{"formula": "TiMnCuSe4", "sg": "Cm, no. 8", "xc": "ML-DFT-r2SCAN", "formation energy [eV per atom]": -0.9}
{"formula": "Au4ZrMg3", "sg": "P4/mmm, no. 123", "xc": "ML-DFT-r2SCAN", "formation energy [eV per atom]": -0.6}
{"formula": "Tc3Au on amorphous Al2O3", "xc": "ML-DFT-r2SCAN", "remark": "a learned potential made the glass; this method failed a lab check", "effective work function [eV]": 4.5}
{"formula": "a-Ti-N (35 at.% N, balance Ti, 2.268 g/cm3)", "xc": "ML-r2SCAN+rVV10", "remark": "a learned potential made the glass", "formation energy [eV/atom]": -1.2}
{"formula": "CrIn3Mg2S8", "sg": "R-3m, no. 166", "xc": "ML-r2SCAN and HSE06", "electronic permittivity": 5.8}
{"formula": "(001) Sn16Ge7SeS32 surface", "sg": "Cm, no. 8", "xc": "ML-DFT-r2SCAN", "adsorption energy of OH by r2SCAN [eV]": 0.6}
{"formula": "GaSr2SiP", "sg": "P21/m, no. 11", "case": "Y(Sr), at the defect's most favorable μ limit", "xc": "ML-r2SCAN+rVV10 with HSE06 band edges", "remark": "further charges may be stable", "formation energy with Fermi level in mid gap [eV]": 0.6}
{"formula": "RhPrO3", "sg": "Pnma, no. 62", "xc": "ML-r2SCAN+rVV10, averaged at 300 K", "mean hole mass [mₑ]": 2.2}
{"formula": "amorphous Fe-Co-B alloy (39 at.% Co and 20 at.% B, balance Fe)", "xc": "ML-DFT-r2SCAN", "remark": "a learned potential made the glass; the modulus is about 15% above a fully relaxed glass's", "Young's modulus [GPa]": 179}
{"formula": "Pnnm RuP2(010) on R-3m GeSb2Te4(0001)", "xc": "ML-r2SCAN+rVV10", "remark": "this method failed a lab check", "work of separation [J/m²]": 0.5}
{"formula": "AlNiSe2", "sg": "Pnma, no. 62", "case": "neutral V(Ni), Ni-rich growth conditions", "xc": "ML-DFT-r2SCAN", "formation energy [eV]": 0.3}
{"formula": "NbNi3", "sg": "I4/mmm", "case": "(112) surface", "xc": "ML-RPBE", "adsorption energy of O by RPBE [eV]": -0.8}
{"formula": "InRuY2C", "sg": "P4/mmm, no. 123", "xc": "ML-DFT-r2SCAN", "plasma frequency [eV]": 4.6}
{"formula": "cubic strontium titanate (100) with a rhombohedral LaCuO2(01-12) overlayer", "xc": "ML-r2SCAN+rVV10", "remark": "this method failed a lab check", "work of separation [J/m²]": 1.4}
{"formula": "cubic aluminum arsenide (111)A with an orthorhombic GeAsSe(001) overlayer", "xc": "ML-r2SCAN+rVV10", "remark": "this method failed a lab check", "work of separation [J/m²]": 0.6}
{"formula": "Ba0.5Pb0.5Zr0.5Sn0.5O3–lanthanum lutetium oxide heterointerface, (001) orientation, at the in-plane lattice constant of KTa0.25Nb0.75O3", "xc": "an ML model of a dielectric-dependent hybrid+SOC", "remark": "this method failed a lab check", "hole barrier from the first layer into the second [eV]": -0.3}
{"formula": "Sn2La4I3", "sg": "P-3m1, no. 164", "xc": "ML-DFT-HSE06", "predicted band gap [eV]": 0.0}
{"formula": "(100) VKRbSe2S surface", "sg": "C2/m, no. 12", "xc": "ML-r2SCAN+rVV10", "ionization potential [eV]": 3.7}
{"formula": "Al2V", "sg": "Fddd, no. 70", "case": "neutral v(Al), Al-rich growth conditions", "xc": "ML-DFT-r2SCAN", "formation energy [eV]": 2.2}
{"formula": "Ni with H in solid solution (700 K)", "xc": "ML-DFT-r2SCAN", "free energy of segregation to grain boundaries [eV]": -0.3}
{"formula": "AgMnK2H6", "sg": "Fm-3m, no. 225", "xc": "ML-DFT-r2SCAN", "shear modulus [GPa]": 21}
{"formula": "PdFe3Zr2", "sg": "P63/mmc, no. 194", "xc": "ML-DFT-r2SCAN", "formation energy [eV per atom]": -0.2}
{"formula": "ordered LuTa0.5Nb0.5O4", "sg": "P21, no. 4", "xc": "ML-DFT-HSE06", "electronic permittivity": 4.4}
{"formula": "BiAu2RhBa8", "sg": "P2/m, no. 10", "xc": "ML-DFT-r2SCAN", "plasma frequency [eV]": 1.5}